Q: What does ML-DFT-r2SCAN give for Y3CoBi2C2 (R3m, no. 160)?
A: The formation energy is -0.57 eV per atom.